These calculated values have been blurred a little, so none is exact

Task: estimate the approximate HSE06 result for a complex of calcium at an aluminum site and substitutional zinc on the aluminum sublattice in alpha-Al2O3 (space group R-3c) (remark: the host may rearrange around Ca_Al–Zn_Al(+2); the host may rearrange around Ca_Al–Zn_Al(+1)).
Answer: ε(+2/+1) referenced to the valence band edge 0.01 eV

Q: What does approximate HSE06 give for the nearest-neighbour configuration of one O atom in an interstitial position and the O interstitial in Si-I?
A: The fixed-charge binding energy (q = 0) is 0.99 eV.